Calculated results with some random noise added

## HfO2 (Pca21), nitrogen at the oxygen position
approximate hybrid DFT (HSE06) results
transition level ε(+2/+1) measured from the VBM: 1.68 eV

## α-GaN, defect pair of scandium at the gallium position and iron at the gallium position
approximate hybrid DFT (HSE06) results
transition level ε(0/-1) measured from the VBM: 2.83 eV

## w-AlN, defect pair of zinc at the aluminum position and yttrium at the aluminum position
approximate hybrid DFT (HSE06) results
transition level ε(+1/0) measured from the VBM: 0.44 eV

## α-Al2O3, defect pair of fluorine at the oxygen position and fluorine at the oxygen position
approximate hybrid DFT (HSE06) results
transition level ε(0/-2) measured from the VBM: 7.51 eV

## baddeleyite (ZrO2), defect pair of chlorine at the oxygen position and aluminum at the zirconium position
approximate hybrid DFT (HSE06) results
remark: the host may rearrange around Al_Zr–Cl_O(+4)
transition level ε(+4/0) measured from the VBM: 0.74 eV